Estimates, from a fitted model

Each compound, then its ML-estimated energy gap [electronvolts]
CuGa0.6In0.4Se2 = 1.3
Cs0.25K0.75TbSe2 = 2.9
CaBe2Bi2 = 0.30
BaCdGe2Se5 = 2.2
K2Ni2B12O21 = 4.0
MgGa2Te4 = 1.8
Sb3IO3.6Sn0.4 = 2.1
CuSi0.75Pt0.25O3 = 2.5